* As8 In1 Ni3 [R-3, No. 148]: ML-r2SCAN meta-GGA solar absorptance of an opaque sample 42 %
* Mg8Sb [I4/mmm]: ML-r2SCAN meta-GGA solar absorptance of an opaque sample 17 %
* As1 Cu5 Rh6 [Immm, No. 71]: ML-r2SCAN meta-GGA solar absorptance of an opaque sample 34 %
* Al5 Ba5 In1 V1 [P63mc, No. 186]: ML-r2SCAN meta-GGA solar absorptance of an opaque sample 47 %
* Ag2 Mg1 Sr2 [Fdd2, No. 43]: ML-r2SCAN meta-GGA solar absorptance of an opaque sample 25 %
* Ag5 Au2 Ga3 [Ibam, No. 72]: ML-r2SCAN meta-GGA solar absorptance of an opaque sample 23 %
* W1 Zr4 [I4/m, No. 87]: ML-r2SCAN meta-GGA solar absorptance of an opaque sample 38 %
* Sc5MgO4 [I4/m]: ML-r2SCAN meta-GGA solar absorptance of an opaque sample 42 %